rhombohedral DyNTi$_{2}$ [R$\bar{3}$m], (10$\bar{1}$4) facet; ML-BEEF-vdW, on RPBE's structures; energy of adsorption E$_{ad}$ of oxygen at the BEEF-vdW level -3.56 eV
Ba4SnSb4 [P42/nmc]; ML-r²SCAN+rVV10 (remark: without LO-TO splitting); highest phonon wavenumber at q = 0 (without LO–TO splitting) 171 1/cm
orthorhombic O$_{2}$Sn [Pbca], O-site vacancy; ML-DD-RSH-CAM (remark: further charges may be stable); acceptor ionization energy (0/−) 4.56 eV
KTaO$_{3}$–SrSnO$_{3}$ heterointerface, strained to KNbO$_{3}$ (001); an ML model of a dielectric-dependent hybrid with spin–orbit coupling (remark: this method failed a lab check); VBM of KTaO$_{3}$ relative to SrSnO$_{3}$ 0.46 eV